ML-HSE06 gives C₁₃H₁₆O₅ (C2) a predicted band-gap energy of 4.93 eV.
ML-G0W0 with spin-orbit coupling gives Sc₆Zn₃Si₇As₂S₂₃ (P4̄m2) a predicted band-gap energy of 2.09 eV.
ML-HSE06 gives ordered Cs₀.₅KRb₀.₅CoBr₄ (R3̄m) a predicted band-gap energy of 4.11 eV.
ML-HSE06 predicts that CaCuPdF₆ (P4₂nm) has a predicted band-gap energy of 3.48 eV.
ML-HSE06 predicts that MoGaAl (Fdd2) has a predicted band-gap energy of 0.00 eV.
ML-HSE06 predicts that NbWMo2 (P4/mmm) has a predicted band-gap energy of 0.00 eV.
ML-HSE06 predicts that La3Cd2Co2Bi6P (C2/m) has a predicted band-gap energy of 0.00 eV.
ML-HSE06 predicts that SiMn2O4 (I41/amd) has a predicted band-gap energy of 3.75 eV.
ML-HSE06 gives CaIr₃Ga₂ (P6/mmm) a predicted band-gap energy of 0.00 eV.
ML-DD-r2SCANH with spin-orbit coupling predicts that AgBi₃O₅ (P2₁2₁2₁) has a predicted band-gap energy of 3.19 eV.
ML-HSE06 gives SnTa(AsO4)3 (R3c) a predicted band-gap energy of 5.22 eV.
ML-HSE06 predicts that MnYO₄ (P1̄) has a predicted band-gap energy of 2.90 eV.
ML-HSE06 predicts that Ca₂Hf(P₂O₇)₂ (C2/c) has a predicted band-gap energy of 6.97 eV.
ML-HSE06 predicts that Na2AlO2 (R-3m) has a predicted band-gap energy of 0.00 eV.
ML-HSE06 gives Na2H2Te (C2/c) a predicted band-gap energy of 3.80 eV.
ML-HSE06 predicts that MnCo₉Ge₃ (P6̄m2) has a predicted band-gap energy of 0.00 eV.
ML-HSE06 predicts that Cs₂ZrZn₂Bi₂W₂S₁₄ (C2/m) has a predicted band-gap energy of 2.00 eV.
ML-HSE06 predicts that monocalcium gallate (Pnma) has a predicted band-gap energy of 5.15 eV.
ML-HSE06 gives TaGaSn₆Te₄S₅ (P1) a predicted band-gap energy of 0.92 eV.
ML-HSE06 gives CuCe₇Ni₈O₃₂ (I4̄2m) a predicted band-gap energy of 1.22 eV.
ML-HSE06 gives Fr₂Sn₅As₆ (I4̄3m) a predicted band-gap energy of 0.85 eV.
ML-HSE06 gives (H₃O)PF₆ (P1̄) a predicted band-gap energy of 9.68 eV.
ML-HSE06 predicts that La₂MnO₂Se₂ (C2/m) has a predicted band-gap energy of 2.84 eV.
ML-DD-r2SCANH with spin-orbit coupling predicts that NaAlCu2Si3O8 (I-42m) has a predicted band-gap energy of 5.06 eV.
ML-HSE06 gives VGaPb4O8 (F-43m) a predicted band-gap energy of 3.54 eV.
ML-HSE06 predicts that Na2Sr2Ca3H12 (R-3) has a predicted band-gap energy of 3.85 eV.
ML-HSE06 gives Cs3RbPb2Rh2 (Cc) a predicted band-gap energy of 0.90 eV.
ML-DD-r2SCANH with spin-orbit coupling predicts that Cs₂Hf₃Te₃Ru₃Pb₃ (P2₁) has a predicted band-gap energy of 0.66 eV.
ML-HSE06 gives LuZn₃GaO₆ (C2/c) a predicted band-gap energy of 3.54 eV.
ML-HSE06 gives Cu3MnS4 (R3m) a predicted band-gap energy of 0.00 eV.
ML-HSE06 gives Cu₂Pd₂O₃ (I4₁/amd) a predicted band-gap energy of 1.81 eV.
ML-HSE06 predicts that Nd2UO6 (P2/c) (remark: 4f levels left out) has a predicted band-gap energy of 3.40 eV.